compound, space group, case, functional, remark, result
"non-crystalline Hf–P–O–N (31.3 at.% Hf, 6 at.% P, 33.3 at.% O and 29.5 at.% N)", -, -, ML-r²SCAN with HSE06's shift, a learned potential made the glass; this method failed a lab check, predicted optical band gap (Tauc) 3.46 eV
tetragonal BeTa, "P4/nmm, #129", -, ML-PBEsol + SOC, -, resistivity ρ at 300 K 18.3 micro-ohm cm
tetragonal GaMg2AgO4, "I-42m, #121", -, ML-r2SCAN, -, static dielectric constant κ 7.6
triclinic Cd7Nd7TeP7S7O2, "P-1, #2", -, ML-HSE06, 4f levels left out, predicted band gap 1.48 eV
Y2HfNbAs4, P2/m, -, ML-r2SCAN, -, incompressibility 106 GPa
trigonal V2SrBr6, "P-31m, #162", -, ML-HSE06, -, electronic contribution to the dielectric constant 3.26
monoclinic lutetium orthophosphate (LuPO4), "C2/c, #15", -, ML-HSE06, -, static dielectric constant κ 9.8
trigonal InAu2Mg5, "P-3m1, #164", -, ML-r2SCAN, -, predicted band gap 0.00 eV
C6H16Cl2N2, P21/c, (100) surface, ML-r²SCAN+rVV10, -, E_vac − E_VBM 6.54 eV
Pt(001)/anti-anatase-structured Mo2N(001) interface, -, -, ML-r²SCAN+rVV10, this method failed a lab check, interfacial work of separation 4.17 J/m2
non-crystalline PbAgTeS (atomic ratio Pb:Ag:Te:S = 41:9:31:19), -, -, ML-r²SCAN+rVV10, a learned potential made the glass, gravimetric density 7.09 g cm⁻³
tetragonal Zn2Rh3Ta, "P4/mmm, #123", -, ML-r2SCAN, -, plasma frequency 3.95 eV
Ir2AgZn9, P4/mmm, "Zn migration by the interstitial mechanism, path: the easiest", ML-r²SCAN on a learned potential's paths, -, migration barrier E_m 0.26 eV
"non-crystalline Si–Al–Li–Ba–O (19.1 at.% Si, 13.4 at.% Al, 4.2 at.% Li, 1.5 at.% Ba and 61.8 at.% O)", -, -, ML-r2SCAN, a learned potential made the glass, zero-frequency dielectric constant 5.92
rhombohedral Zn3Al6As4S12, "R3, #146", sulfur-site vacancy (VS), ML-DD-RSH-CAM, further charges may be stable, (+1/0) level relative to the valence band maximum 1.00 eV
Al0.125Ga0.875As/In0.125Al0.3125Ga0.5625As0.5625P0.4375 (substrate: Al0.75Ga0.25As(001)), -, -, ML-HSE06 + SOC, this method failed a lab check, E_v(first layer) - E_v(second layer) 0.27 eV
amorphous Ge46In29Se25, -, -, ML-r²SCAN+rVV10, a learned potential made the glass, gravimetric density 5.63 g cm⁻³
"non-crystalline Al–Mg–Ba–O–N (28.6 at.% Al, 13.8 at.% Mg, 2.2 at.% Ba, 48.2 at.% O and 7.2 at.% N)", -, -, ML-r²SCAN+rVV10, a learned potential made the glass, Young's modulus E 134 GPa
"non-crystalline Li–Si–Al–O (25.1 at.% Li, 18.1 at.% Si, 3.2 at.% Al and 53.6 at.% O)", -, -, ML-r²SCAN with HSE06's shift, a learned potential made the glass; this method failed a lab check, predicted optical band gap (Tauc) 6.28 eV
LaY2Ta2AgO10, Cmcm, temperature: 300, ML-r2SCAN, -, "isotopically pure average lattice thermal conductivity at 300 K (r2SCAN, BTE) 2.33 W/mK"
monoclinic Bi2GeO3, "Pc, #7", -, ML-r2SCAN, -, heat of formation -1.22 eV/atom
Ca2SnO4(111) covered by Sn(101), -, -, ML-r²SCAN+rVV10, this method failed a lab check, interfacial work of separation 0.92 J/m2
(100)-oriented triclinic La4As2O9 surface, "P1, #1", -, ML-r2SCAN, -, E_vac − E_VBM 5.00 eV
"K2S(110) with a HfSi2(010) overlayer, lattice match 3", -, -, ML-r²SCAN+rVV10 with HSE06 band edges, this method failed a lab check, n-SBH 0.63 eV